Estimates, from a fitted model

By comparison, the ML-estimated enthalpy of formation of GdP2 is -1.15 eV/atom.